Machine-learning estimates for real and hypothetical materials (not simulated directly)

We ran ML-RPBE on a (101)-oriented surface of Pd2AsO4 (space group P-1) and found that its H adsorption energy (RPBE) is -0.9 eV.